ML estimates.

- tetragonal Mg2CdCa2Se5 (space group I-4m2, #119): ML-r²SCAN+rVV10 and r²SCAN total infrared intensity 2723 km/mol
- hexagonal SrCuF4 (space group P6_3/mmc, #194): ML-r2SCAN total infrared intensity 1205 km/mol
- trigonal ScAgP2Se6 (space group P-31c, #163): ML-r²SCAN+rVV10 and r²SCAN total infrared intensity 2246 km/mol
- monoclinic Ca3Mn3Tl4O12 (space group Pc, #7): ML-r2SCAN total infrared intensity 18733 km/mol
- tetragonal Zr9Si2GeO24 (space group I-42m, #121): ML-r2SCAN total infrared intensity 37709 km/mol
- monoclinic Cu2TiS3 (space group C2/m, #12): ML-r²SCAN+rVV10 and r²SCAN total infrared intensity 2548 km/mol
- Bi2O2(SO4) (space group Ccce): ML-r2SCAN total infrared intensity 9956 km/mol
- triclinic Mg2Ru(SO4)F3 (space group P-1, #2): ML-r²SCAN+U and HSE06 total infrared intensity 5989 km/mol
- monoclinic BiCu2FCl2 (space group P2_1/m, #11): ML-r²SCAN+rVV10 and r²SCAN total infrared intensity 915 km/mol
- trigonal Si4C4HF (space group P3m1, #156): ML-r²SCAN and PBEsol+U total infrared intensity 7535 km/mol
- cubic CsI (caesium iodide) (space group Pm-3m, #221): ML-r²SCAN+rVV10 and r²SCAN total infrared intensity 100 km/mol
- triclinic SrSb2Cl6F6 (space group P-1, #2): ML-r²SCAN+rVV10 and r²SCAN total infrared intensity 2643 km/mol
- trigonal Sr3SSe2 (space group P-3m1, #164): ML-r²SCAN+rVV10 and r²SCAN total infrared intensity 1495 km/mol
- monoclinic Mg2Sn2As3P (space group C2, #5): ML-r2SCAN total infrared intensity 2248 km/mol
- cubic KRhCr4S8 (space group F-43m, #216): ML-r²SCAN and HSE06 total infrared intensity 3639 km/mol
- monoclinic AgRhO2 (space group P2, #3): ML-r2SCAN total infrared intensity 1417 km/mol